# A fitted model's guesses for materials that may not exist (not simulated directly)

Formula; Functional; Result
tetragonal InGaP2(100) [zincblende (110)]/cubic SrZrO3(100); ML-r²SCAN+rVV10 with HSE06 band edges; valence band step from SrZrO3 to InGaP2 2.10 eV
Pnma P2O5(100) on R-3 MgTiO3(10-14); ML-r²SCAN+rVV10 with HSE06 band edges; valence band step from MgTiO3 to P2O5 -3.02 eV